Estimates, from a fitted model

# ML-estimated heat of formation [eV/atom]; ML-estimated linear thermal expansion coefficient [×10⁻⁶ K⁻¹]
Cd$_{4}$La: -0.30 17.1
CsF$_{3}$: -1.53 39.4
TeTi2Se6: -0.85 15.3
Ni$_{4}$Sc: -0.38 11.7
Pt$_{4}$S: -0.03 8.9
Ga$_{2}$Ta: -0.21 10.1
YSiClO3: -3.36 7.1
Al$_{11}$Tb$_{3}$: -0.41 15.7
AlBV: -0.52 8.8
Hf$_{14}$Ni$_{51}$: -0.48 10.5
K$_{2}$O$_{5}$Se$_{2}$: -1.44 41.0
Br$_{3}$Sc: -1.99 23.6
Co$_{4.86}$Mn$_{8.14}$: -0.16 14.1
Cl$_{6}$Li$_{4}$Zn: -1.95 37.7
CaGa$_{2}$H$_{8}$: -0.13 22.1
Fm-3m Fe2VZn: -0.13 12.2
CaP3: -0.70 10.8
F$_{3}$SiTi$_{2}$: -2.59 12.8
R-3 S$_{4}$Sn$_{3}$: -0.50 14.6
IO: -0.22 35.0
Pt$_{0.9215}$Al$_{0.0485}$Te$_{2}$: -0.30 12.7
Be3Bi2: 0.12 15.5
Ni$_{3}$O$_{6}$W: -1.65 10.0
Cu3NiCl8: -0.83 21.4